Estimates, from a fitted model

In contrast, Na2ZrO3 (C2/c) has an ML-estimated direct gap of 5.19 eV.